formula, space group, theory, remark, result
cubic cerium, #225, "ML-r2SCAN, quasi-harmonic to first order", -, mean linear thermal expansion coefficient at 300 K from r2SCAN 11 ×10⁻⁶ K⁻¹
amorphous Nb13.9W7.1La6.2Ti2.4O70.3, -, ML-r2SCAN+rVV10, a learned potential made the glass, density ρ 5.1 g/cm3